Surrogate-model predictions

crystal & method & remark & result \\
\hline
K$_{2}$PtS$_{2}$(001) [Immm]/Sb$_{2}$Se$_{3}$(101) [Pnma] & ML-predicted r2SCAN+rVV10 & - & work per unit area to separate the interface into two free surfaces 0.3 J/m^2 \\
P63/mmc Ta4AlC3(0001) on Pm-3n Nb3Pt(100) & ML-predicted r2SCAN+rVV10 & - & work per unit area to separate the interface into two free surfaces 5.2 J/m^2 \\
CaZnF$_{4}$(001) [I4$_{1}$/a]/CaGeN$_{2}$(110) [I$\bar{4}$2d] & ML-predicted r2SCAN+rVV10 & - & work per unit area to separate the interface into two free surfaces 2.1 J/m^2 \\
YCuS$_{2}$(001) [Pnma]/KYS$_{2}$(0001) [R$\bar{3}$m] & ML-predicted r2SCAN+rVV10 & - & work per unit area to separate the interface into two free surfaces 0.6 J/m^2 \\
InI(001) [Cmcm]/KAuO$_{2}$(011) [Pmmm] & ML-predicted r2SCAN+rVV10 & - & work per unit area to separate the interface into two free surfaces 0.4 J/m^2 \\
Al(001)/scheelite-structured BaWO$_{4}$(101) & ML-predicted r2SCAN+rVV10 & this method failed a lab check: a work of adhesion's change between two substrates & reversible work per unit area to separate the interface into two free surfaces 0.6 J/m^2 \\
KSmS$_{2}$(0001) [R$\bar{3}$m]/Ca$_{2}$PI(0001) [R$\bar{3}$m] & ML-predicted r2SCAN+rVV10 & - & work per unit area to separate the interface into two free surfaces 0.2 J/m^2 \\
Cd(0001) on NaTaO3(001) (orthorhombic perovskite structure) & ML-predicted r2SCAN+rVV10 & this method failed a lab check: a work of adhesion's change between two substrates & reversible work per unit area to separate the interface into two free surfaces 0.5 J/m^2 \\